Estimated by a model fitted to DFT

{"compound": "beta-Si3N4", "space_group": "P63/m", "system": "complex of In occupying one Si site and the Li_Si substitutional defect at nearest-neighbour separation", "method": "ML-HSE06", "binding energy for In_Si(0) + Li_Si(0) → In_Si–Li_Si(0) [eV]": 1.06}
{"compound": "monoclinic HfO2", "space_group": "P21/c", "system": "single Fe interstitial and the Te-on-O substitution side by side", "method": "surrogate HSE06", "binding energy with the Fermi level at the host's own trapped hole's level [eV]": -4.64}
{"compound": "MgO", "space_group": "Fm-3m", "system": "vacant O site beside substitutional Sn on the Mg sublattice", "method": "surrogate HSE06", "complex binding energy for total charge -2 [eV]": 2.04}
{"compound": "monoclinic ZrO2", "system": "1NN complex of Ag on the Zr sublattice with W at a site normally held by Zr", "method": "estimated HSE06", "remark": "shallow levels aren't counted", "CBM-referenced depth of ε(+2/+1) [eV]": 4.65}